* Sb2Se2O in R-3m: ML-r2SCAN+D4 bulk modulus B_0 35.5 GPa
* cubic Ba2BiN6Y in Fm-3m: ML-r2SCAN+rVV10 predicted E_gap 0.00 eV
* amorphous Ti43La21Nb19Sr17 oxide: ML-r2SCAN with HSE06's shift (remark: a learned potential made the glass; this method failed a lab check) predicted Tauc band gap 4.43 eV
* VSb2 on BP(001): ML-r2SCAN meta-GGA interfacial energy 1.22 J/m2